Surrogate-model predictions

Fm-3m PaN(111) on P-3m1 Ti2O(01-11) / ML-predicted r2SCAN+rVV10 / work per unit area to separate the interface into two free surfaces: 2.8 J/m²
Fm-3m Au(100) on P4/nmm AgLaOS(102) / ML-predicted r2SCAN+rVV10 (remark: this method failed a lab check: work of separation) / work per unit area to separate the interface into two free surfaces: 1.25 J/m²
ScGe(001) [Cmcm]/CsCuO(100) [Cmcm] junction / ML-predicted r2SCAN+rVV10 (remark: this method failed a lab check: work of separation) / work per unit area to separate the interface into two free surfaces: 1.09 J/m²
Ta2Se(001) [P4/nmm]/SrO(100) [Fm-3m] junction / ML-predicted r2SCAN+rVV10 (remark: this method failed a lab check: work of separation) / work per unit area to separate the interface into two free surfaces: 0.44 J/m²
ZrB12(111) [Fm-3m]/LaRu2(111) [Fd-3m] junction / ML-predicted r2SCAN+rVV10 / work per unit area to separate the interface into two free surfaces: 4.53 J/m²
P4/mmm CuAu(101) on Pm-3m RuAl(100) / ML-predicted r2SCAN+rVV10 / work per unit area to separate the interface into two free surfaces: 3.49 J/m²
MoSi2(001) [I4/mmm]/CrO2(100) [P42/mnm] junction / ML-predicted r2SCAN+rVV10 / work per unit area to separate the interface into two free surfaces: 2.8 J/m²
SrSb2O6(11-20) [P-31m]/Ge4As2Te7(0001) [R-3m] junction / ML-predicted r2SCAN+rVV10 / work per unit area to separate the interface into two free surfaces: 0.42 J/m²
Im-3m K(111) on P63/mmc LiNbO2(0001) / ML-predicted r2SCAN+rVV10 (remark: this method failed a lab check: work of separation) / work per unit area to separate the interface into two free surfaces: 0.38 J/m²
WSi2(001) [I4/mmm]/PmPo(100) [Fm-3m] junction / ML-predicted r2SCAN+rVV10 / work per unit area to separate the interface into two free surfaces: 2.05 J/m²
BiInO3(100) [Pna21]/ZnGa2O4(110) [Fd-3m] junction / ML-predicted r2SCAN+rVV10 / work per unit area to separate the interface into two free surfaces: 2.44 J/m²
P63/mmc Tm(0001) on Fm-3m NbN(100) / ML-predicted r2SCAN+rVV10 / work per unit area to separate the interface into two free surfaces: 2.98 J/m²
Pnma SrZnO2(100) on R-3m CdCl2(0001) / ML-predicted r2SCAN+rVV10 / work per unit area to separate the interface into two free surfaces: 0.24 J/m²
Be(0001) on top of CrB-structured VB(101) / ML-predicted r2SCAN+rVV10 (remark: this method has passed no lab check, and failed one on pairs that react) / reversible work per unit area to separate the interface into two free surfaces: 3.64 J/m²
Cs(100) [Im-3m]/La(111) [Fm-3m] junction / ML-predicted r2SCAN+rVV10 / work per unit area to separate the interface into two free surfaces: 0.42 J/m²
Mg(10-10) [P63/mmc]/MgF2(101) [P42/mnm] junction / ML-predicted r2SCAN+rVV10 (remark: this method failed a lab check: work of separation) / work per unit area to separate the interface into two free surfaces: 0.55 J/m²
Nb4N5(100) [I4/m]/Ti2GaN(0001) [P63/mmc] junction / ML-predicted r2SCAN+rVV10 / work per unit area to separate the interface into two free surfaces: 4.73 J/m²
CaTi2O4(010) [Cmcm]/TiO2(110) [P42/mnm] junction / ML-predicted r2SCAN+rVV10 (remark: this method failed a lab check: work of separation) / work per unit area to separate the interface into two free surfaces: 1.57 J/m²
Hf3Ge2(110) [P4/mbm]/Sr3BiN(110) [Pm-3m] junction / ML-predicted r2SCAN+rVV10 (remark: this method failed a lab check: work of separation) / work per unit area to separate the interface into two free surfaces: 1.38 J/m²
YSi2(10-10) [P6/mmm]/HoTl(110) [Pm-3m] junction / ML-predicted r2SCAN+rVV10 / work per unit area to separate the interface into two free surfaces: 1.86 J/m²
Pnma Co2Si(100) on Pm-3m YbPd(110) / ML-predicted r2SCAN+rVV10 / work per unit area to separate the interface into two free surfaces: 2.79 J/m²
Nd2O2Se(01-11) [P-3m1]/Si(100) [Fd-3m] junction / ML-predicted r2SCAN+rVV10 / work per unit area to separate the interface into two free surfaces: 1.22 J/m²
Fm-3m Co2MnSn(100) on Cmcm ZrGe2(010) / ML-predicted r2SCAN+rVV10 / work per unit area to separate the interface into two free surfaces: 3.77 J/m²
Sb2Te(0001) [P-3m1]/PdCoO2(01-15) [R-3m] junction / ML-predicted r2SCAN+rVV10 / work per unit area to separate the interface into two free surfaces: 1.69 J/m²
Mg(0001) on OsB2(110) (ruthenium diboride structure) / ML-predicted r2SCAN+rVV10 (remark: this method has passed no lab check, and failed one on pairs that react) / reversible work per unit area to separate the interface into two free surfaces: 2.48 J/m²
NbP(101) [I41md]/W(110) [Im-3m] junction / ML-predicted r2SCAN+rVV10 / work per unit area to separate the interface into two free surfaces: 4.48 J/m²
LiF(100) [Fm-3m]/AlInN2(010) [Pmc21] [wurtzite (10-10)] junction / ML-predicted r2SCAN+rVV10 / work per unit area to separate the interface into two free surfaces: 0.8 J/m²
Co2FeAl(111) [Fm-3m]/Fe2B(101) [I4/mcm] junction / ML-predicted r2SCAN+rVV10 / work per unit area to separate the interface into two free surfaces: 3.98 J/m²
Ir(111) on top of WC-terminated ζ-Fe2N-structured W2C(110) / ML-predicted r2SCAN+rVV10 (remark: this method has passed no lab check, and failed one on pairs that react) / reversible work per unit area to separate the interface into two free surfaces: 4.61 J/m²
Ca(111) on top of Al2O3(0001) (corundum type) / ML-predicted r2SCAN+rVV10 (remark: this method failed a lab check: a work of adhesion's change between two substrates) / reversible work per unit area to separate the interface into two free surfaces: 1.65 J/m²
SiO2(001) [I-42d]/PbS(100) [Fm-3m] junction / ML-predicted r2SCAN+rVV10 / work per unit area to separate the interface into two free surfaces: 1.28 J/m²
Ta(110) [Im-3m]/Ca2SnO4(101) [Pbam] junction / ML-predicted r2SCAN+rVV10 (remark: this method failed a lab check: work of separation) / work per unit area to separate the interface into two free surfaces: 2.35 J/m²